These calculated values have been blurred a little, so none is exact

With approximate hybrid DFT (HSE06), we obtain for a pair made of Sr at the La position and Mg at the Al position (Sr_La–Mg_Al) in rhombohedral LAO (R-3c, No. 167) (remark: the host may rearrange around Mg_Al–Sr_La(+2)) a pair binding energy ((Mg_Al-Sr_La) (q = +2) formed from Mg_Al (q = +2) + Sr_La (q = 0), positive means attraction) of 0.61 eV. Calculations on a pair made of a substitutional Sb impurity and a substitutional In impurity (Sb_Si–In_Si) in c-silicon with approximate hybrid DFT (HSE06) yield a pair binding energy ((In_Si-Sb_Si) (q = 0) formed from In_Si (q = -1) + Sb_Si (q = +1), positive means attraction) of 0.39 eV. Calculations on Hf on Y's site next to Hf on Y's site in cubic Y2O3 (Ia-3) with approximate hybrid DFT (HSE06) yield a pair binding energy ((Hf_Y-Hf_Y) (q = +1) formed from Hf_Y (q = 0) + Hf_Y (q = +1), positive means attraction) of 0.01 eV. With approximate hybrid DFT (HSE06), we obtain for F on O's site next to Mg on Sc's site in cubic Sc2O3 (Ia-3) a pair binding energy (neutral defects, positive means attraction) of 5.64 eV. With approximate hybrid DFT (HSE06), we obtain for a pair made of an In-site vacancy and Li at the Zn position (V_In–Li_Zn) in IGZO (P2/m, No. 10) (ordered alloy) (remark: Li_Zn–v_In(0) can rearrange into a lower defect; the host may rearrange around Li_Zn–v_In(0); Li_Zn–v_In can rearrange into a lower defect; the host may rearrange around v_In(0)) a pair binding energy ((Li_Zn-V_In) (q = 0) formed from Li_Zn (q = 0) + V_In (q = 0), positive means attraction) of 0.62 eV. With approximate hybrid DFT (HSE06), we obtain for a pair made of C at the B position and C at the B position (C_B–C_B) in h-boron nitride (P63/mmc, No. 194) a pair binding energy (neutral defects, positive means attraction) of 0.22 eV. Calculations on a pair made of an O-site vacancy and Y at the Zr position (V_O–Y_Zr) in m-zirconium dioxide with approximate hybrid DFT (HSE06) yield a pair binding energy ((Y_Zr-V_O) (q = -1) formed from Y_Zr (q = -1) + V_O (q = 0), positive means attraction) of 0.05 eV. With approximate hybrid DFT (HSE06), we obtain for a pair made of an O-site vacancy and Hf at the Al position (V_O–Hf_Al) in θ-aluminum oxide (C2/m, No. 12) a pair binding energy (neutral defects, positive means attraction) of 1.21 eV. Calculations on a pair made of an interstitial F atom and B at the Ga position (F_i–B_Ga) in wurtzite gallium nitride with approximate hybrid DFT (HSE06) (remark: B_Ga–F_i can rearrange into a lower defect; F_i can rearrange into a lower defect) yield a pair binding energy ((B_Ga-F_i) (q = -1) formed from B_Ga (q = 0) + F_i (q = -1), positive means attraction) of 0.42 eV. With approximate hybrid DFT (HSE06), we obtain for a pair made of an In-site vacancy and S at the As position (V_In–S_As) in CuAu-type InGaAs2 (ordered alloy) (remark: v_In can rearrange into a lower defect) a pair binding energy ((S_As-V_In) (q = 0) formed from S_As (q = +1) + V_In (q = -1), positive means attraction) of 0.65 eV. Calculations on a pair made of Mg at the Hf position and La at the Hf position (Mg_Hf–La_Hf) in ferroelectric orthorhombic hafnia with approximate hybrid DFT (HSE06) (remark: the host may rearrange around Mg_Hf(0)) yield a pair binding energy ((La_Hf-Mg_Hf) (q = -1) formed from La_Hf (q = -1) + Mg_Hf (q = 0), positive means attraction) of 0.84 eV. With approximate hybrid DFT (HSE06), we obtain for a vacancy of Hf next to interstitial H in HfSiO4 (I41/amd) (remark: the host may rearrange around v_Hf–H_i(+2); the host may rearrange around v_Hf(+1)) a pair binding energy ((V_Hf-H_i) (q = +2) formed from V_Hf (q = +1) + H_i (q = +1), positive means attraction) of 1.47 eV. With approximate hybrid DFT (HSE06), we obtain for a pair made of P at the Te position and Na at the Cd position (P_Te–Na_Cd) in zinc-blende cadmium telluride (F-43m, No. 216) (remark: the host may rearrange around Na_Cd–P_Te(0); a lower state of Na_Cd–P_Te(0) may be missing; the host may rearrange around P_Te(+1)) a pair binding energy ((Na_Cd-P_Te) (q = 0) formed from Na_Cd (q = -1) + P_Te (q = +1), positive means attraction) of 0.79 eV. Calculations on a pair made of an interstitial H atom and a S-site vacancy (H_i–V_S) in tungstenite (tungsten disulfide) (P63/mmc, No. 194) with approximate hybrid DFT (HSE06) yield a pair binding energy ((V_S-H_i) (q = +1) formed from V_S (q = 0) + H_i (q = +1), positive means attraction) of 1.48 eV. With approximate hybrid DFT (HSE06), we obtain for a pair made of an interstitial H atom and La at the Zr position (H_i–La_Zr) in zirconium silicate (I41/amd, No. 141) a pair binding energy ((La_Zr-H_i) (q = -2) formed from La_Zr (q = -1) + H_i (q = -1), positive means attraction) of 0.16 eV. Calculations on a pair made of Mg at the Ti position and Al at the Ti position (Mg_Ti–Al_Ti) in anatase titanium dioxide with approximate hybrid DFT (HSE06) (remark: the host may rearrange around Al_Ti–Mg_Ti(0)) yield a pair binding energy (neutral defects, positive means attraction) of 1.42 eV. Calculations on a pair made of a N-site vacancy and an O-on-N antisite (V_N–O_N) in sinoite (disilicon dinitride oxide) with approximate hybrid DFT (HSE06) (remark: v_N can rearrange into a lower defect) yield a pair binding energy ((O_N-V_N) (q = +2) formed from O_N (q = +1) + V_N (q = +1), positive means attraction) of -0.27 eV. With approximate hybrid DFT (HSE06), we obtain for the nitrogen-vacancy (NV) center (V_C–N_C) in carbon (Fd-3m, No. 227) a pair binding energy (neutral defects, positive means attraction) of 4.22 eV. With approximate hybrid DFT (HSE06), we obtain for a pair made of an interstitial H atom and Cl at the O position (H_i–Cl_O) in cuprite copper(I) oxide a pair binding energy ((Cl_O-H_i) (q = 0) formed from Cl_O (q = 0) + H_i (q = 0), positive means attraction) of 1.82 eV. Calculations on a pair made of an O-site vacancy and Cl at the O position (V_O–Cl_O) in B4 zinc oxide with approximate hybrid DFT (HSE06) yield a pair binding energy ((Cl_O-V_O) (q = +3) formed from Cl_O (q = +1) + V_O (q = +2), positive means attraction) of -0.91 eV. Calculations on a pair made of a Ga-site vacancy and N at the P position (V_Ga–N_P) in zinc-blende gallium phosphide (F-43m, No. 216) with approximate hybrid DFT (HSE06) (remark: N_P–v_Ga can rearrange into a lower defect; v_Ga can rearrange into a lower defect) yield a pair binding energy ((N_P-V_Ga) (q = 0) formed from N_P (q = 0) + V_Ga (q = 0), positive means attraction) of -0.23 eV. With approximate hybrid DFT (HSE06), we obtain for a pair made of a Ga-site vacancy and N at the As position (V_Ga–N_As) in zinc-blende gallium arsenide (F-43m, No. 216) (remark: v_Ga can rearrange into a lower defect) a pair binding energy ((N_As-V_Ga) (q = -3) formed from N_As (q = 0) + V_Ga (q = -3), positive means attraction) of 0.57 eV. Calculations on a pair made of a N-site vacancy and C at the Si position (V_N–C_Si) in β-silicon nitride (P63/m, No. 176) with approximate hybrid DFT (HSE06) (remark: C_Si–v_N(-3) can rearrange into a lower defect; C_Si–v_N can rearrange into a lower defect) yield a pair binding energy ((C_Si-V_N) (q = -3) formed from C_Si (q = -2) + V_N (q = -1), positive means attraction) of 1.66 eV. Calculations on a pair made of C at the Si position and As at the Si position (C_Si–As_Si) in zinc-blende SiGe (F-43m, No. 216) (ordered alloy) with approximate hybrid DFT (HSE06) (remark: As_Si–C_Si(+1) can rearrange into a lower defect; C_Si(0) can rearrange into a lower defect) yield a pair binding energy ((As_Si-C_Si) (q = +1) formed from As_Si (q = +1) + C_Si (q = 0), positive means attraction) of -0.13 eV. Calculations on a vacancy of O next to a vacancy of Sn in alpha-SnO (P4/nmm) with approximate hybrid DFT (HSE06) yield a pair binding energy ((V_O-V_Sn) (q = 0) formed from V_O (q = +2) + V_Sn (q = -2), positive means attraction) of 1.36 eV. With approximate hybrid DFT (HSE06), we obtain for a pair made of a C-site vacancy and Ga at the Si position (V_C–Ga_Si) in 4H-silicon carbide (P63mc, No. 186) a pair binding energy ((Ga_Si-V_C) (q = 0) formed from Ga_Si (q = -1) + V_C (q = +1), positive means attraction) of 1.52 eV. With approximate hybrid DFT (HSE06), we obtain for a pair made of Y at the Ge position and Al at the Ge position (Y_Ge–Al_Ge) in α-quartz germania (remark: Al_Ge–Y_Ge can rearrange into a lower defect; Y_Ge can rearrange into a lower defect) a pair binding energy ((Al_Ge-Y_Ge) (q = -2) formed from Al_Ge (q = -1) + Y_Ge (q = -1), positive means attraction) of -0.82 eV. Calculations on Al on La's site next to N on O's site in hexagonal La2O3 (P-3m1) with approximate hybrid DFT (HSE06) yield a pair binding energy (neutral defects, positive means attraction) of -0.25 eV. Calculations on a pair made of Zr at the In position and Hf at the In position (Zr_In–Hf_In) in bixbyite indium(III) oxide (Ia-3, No. 206) with approximate hybrid DFT (HSE06) yield a pair binding energy ((Hf_In-Zr_In) (q = +2) formed from Hf_In (q = +1) + Zr_In (q = +1), positive means attraction) of -0.21 eV. Calculations on a pair made of a Ga-site vacancy and In at the Ga position (V_Ga–In_Ga) in monoclinic gallium(III) oxide with approximate hybrid DFT (HSE06) (remark: In_Ga–v_Ga can rearrange into a lower defect; v_Ga can rearrange into a lower defect) yield a pair binding energy ((In_Ga-V_Ga) (q = 0) formed from In_Ga (q = 0) + V_Ga (q = 0), positive means attraction) of 0.09 eV. With approximate hybrid DFT (HSE06), we obtain for a pair made of La at the Hf position and Al at the Zr position (La_Hf–Al_Zr) in HZO (Pc, No. 7) (ordered alloy) a pair binding energy (Fermi energy at the conduction band edge, positive means attraction) of 0.6 eV. With approximate hybrid DFT (HSE06), we obtain for a pair made of an interstitial Cu atom and N at the O position (Cu_i–N_O) in alpha-quartz silica (P3221, No. 154) a pair binding energy ((N_O-Cu_i) (q = +2) formed from N_O (q = 0) + Cu_i (q = +2), positive means attraction) of 0.75 eV.